Surrogate-model predictions

formula  symmetry  case  theory  complex binding energy (> 0 is attractive) for In(Hf)¹⁻ + Sc(Zr)¹⁻ → (In(Hf)-Sc(Zr))²⁻ [eV]
monoclinic ordered Hf0.5Zr0.5O2  Pc  In-Sc pair (In(Hf)–Sc(Zr)), long-range-ordered alloy  ML-estimated DFT-HSE06  -0.12